Estimates for ideal, clean interfaces

Task: estimate the estimated r²SCAN+rVV10 result for a Mo2GaC(10-12)/TlF3(010) stack (remark: this method failed a lab check: work of separation).
Answer: work of separation 3 J/m²

Q: What does estimated r²SCAN+rVV10 give for a ThNi2(10-10)/Au(110) stack?
A: The work of separation is 3.7 J/m².

Task: estimate the estimated r²SCAN+rVV10 result for Ni(111) on Nb2O5(100) (B-type pentoxide structure) (remark: this method failed a lab check: a work of adhesion's change between two substrates).
Answer: work of separation 1.3 J/m²

Task: estimate the estimated r²SCAN+rVV10 result for a Ti3Al(0001)/Ge(110) stack (remark: this method failed a lab check: work of separation).
Answer: work of separation 3.1 J/m²

Q: What does estimated r²SCAN+rVV10 give for P63/mmc PdTe(0001) on Pm-3n Nb3Ge(111)?
A: The work of separation is 3.5 J/m².

Task: estimate the estimated r²SCAN+rVV10 result for a ZrGe(010)/WO3(001) stack (remark: this method failed a lab check: work of separation).
Answer: work of separation 1.9 J/m²

Q: What does estimated r²SCAN+rVV10 give for a SmRh(110)/Fe(111) stack?
A: The work of separation is 3.4 J/m².

Task: estimate the estimated r²SCAN+rVV10 result for P-3m1 PdTe2(0001) on I41/a SrWO4(101) (remark: this method failed a lab check: work of separation).
Answer: work of separation 0.3 J/m²

Task: estimate the estimated r²SCAN+rVV10 result for P-3m1 PtTe2(0001) on P-3m1 Ta2C(0001).
Answer: work of separation 2.2 J/m²

Q: What does estimated r²SCAN+rVV10 give for a GaO2H(100)/BaF2(111) stack?
A: The work of separation is 0.7 J/m².

Q: What does estimated r²SCAN+rVV10 give for a NbIr3(110)/ScPt(110) stack?
A: The work of separation is 4.4 J/m².

Task: estimate the estimated r²SCAN+rVV10 result for P42/mnm TiO2(100) on Pm-3m TlCl(110).
Answer: work of separation 0.4 J/m²

Task: estimate the estimated r²SCAN+rVV10 result for an Al(100)/YbHg(110) stack.
Answer: work of separation 2 J/m²

Task: estimate the estimated r²SCAN+rVV10 result for P21/m TaSe3(001) on I4/m Ba2CaWO6(112) (remark: this method failed a lab check: work of separation).
Answer: work of separation 0.6 J/m²

Task: estimate the estimated r²SCAN+rVV10 result for Ag(111) on ZrSi2(001) (remark: this method has passed no lab check, and failed one on pairs that react).
Answer: work of separation 2 J/m²

Q: What does estimated r²SCAN+rVV10 give for a TiSi2(010) (Cmcm)/Pt2B(0001) stack?
A: The work of separation is 3.9 J/m².

Q: What does estimated r²SCAN+rVV10 give for a NbPd3(112)/BaAg5(10-10) stack?
A: The work of separation is 2.3 J/m².

Q: What does estimated r²SCAN+rVV10 give for a NbTe4(111)/TiSb2(110) stack?
A: The work of separation is 1.2 J/m².

Task: estimate the estimated r²SCAN+rVV10 result for Ta(110) on TiSi(110) (FeB structure) (remark: this method has passed no lab check, and failed one on pairs that react).
Answer: work of separation 3.6 J/m²

Q: What does estimated r²SCAN+rVV10 give for a Mo3Si(110)/MgTe2(100) stack (remark: this method failed a lab check: work of separation)?
A: The work of separation is 2.7 J/m².

Task: estimate the estimated r²SCAN+rVV10 result for Cd(0001) on W5Si3(101) (W5Si3 structure) (remark: this method has passed no lab check, and failed one on pairs that react).
Answer: work of separation 2.2 J/m²

Q: What does estimated r²SCAN+rVV10 give for a Re(0001)/Mo3Ge(111) stack?
A: The work of separation is 4.8 J/m².

Q: What does estimated r²SCAN+rVV10 give for a NbPd3(112)/B13C2(0001) stack?
A: The work of separation is 4 J/m².

Q: What does estimated r²SCAN+rVV10 give for Au(111) on IrO2(100) (remark: this method has passed no lab check, and failed one on pairs that react)?
A: The work of separation is 1.6 J/m².

Q: What does estimated r²SCAN+rVV10 give for a HfGe2(010)/HoHg(111) stack?
A: The work of separation is 2.6 J/m².

Q: What does estimated r²SCAN+rVV10 give for P6/mmm YSi2(11-20) on Pnma SnS(100) (remark: this method failed a lab check: work of separation)?
A: The work of separation is 0.6 J/m².

Task: estimate the estimated r²SCAN+rVV10 result for an Au(111)/SiSe2(010) stack (remark: this method failed a lab check: work of separation).
Answer: work of separation 0.4 J/m²

Q: What does estimated r²SCAN+rVV10 give for Pm-3m TmTl(110) on I-42d AgAlTe2(110) (remark: this method failed a lab check: work of separation)?
A: The work of separation is 1.2 J/m².

Q: What does estimated r²SCAN+rVV10 give for a HfB2(10-11)/ThRh3(100) stack?
A: The work of separation is 5.2 J/m².

Q: What does estimated r²SCAN+rVV10 give for Ce(111) on Ni2Si(210) (Co2Si structure) (remark: this method has passed no lab check, and failed one on pairs that react)?
A: The work of separation is 3.2 J/m².

Q: What does estimated r²SCAN+rVV10 give for a MgH2(110)/PdS(101) stack?
A: The work of separation is 1.1 J/m².

Task: estimate the estimated r²SCAN+rVV10 result for a TiB2(10-11)/Ag(110) stack.
Answer: work of separation 2.2 J/m²